Values estimated by a neural network for possibly hypothetical materials (not first-principles results):

Crystal & Method & Remark & Result \\
\hline
amorphous Te₀.₇₅Bi₀.₁₂Nb₀.₁₃O₂ & ML-r²SCAN+rVV10 & a learned potential made the glass & tensile modulus 47.8 GPa \\
InAs(110)/TiGe₂(010) junction & ML-r²SCAN+rVV10 & this method failed a lab check & work of interfacial separation 1.29 J m⁻² \\